Surrogate-model predictions

Within surrogate r2SCAN, F in interstitial configuration in the +1 charge state in Y2O3 in Ia-3 (bixbyite) is found to have a migration barrier of 2 eV. An As_Te substitution paired with an extra, interstitial Cu atom in zinc-blende CdTe in F-43m was studied in ML-predicted HSE06, where its pair binding energy at total charge 0 equals 0.6 eV. Within estimated HSE06, the nearest-neighbour configuration of the K interstitial and Se substituting for As in zinc-blende AlAs (remark: shallow levels aren't counted) is found to have a depth of the +2/0 level below the CBM of 0.21 eV. Cu at a site normally held by Si immediately neighbouring C on the O sublattice in alpha-quartz SiO2 was studied in ML-predicted HSE06, where its energy gain upon C_O(+2) + Cu_Si(0) → C_O–Cu_Si(+2) equals 7.84 eV.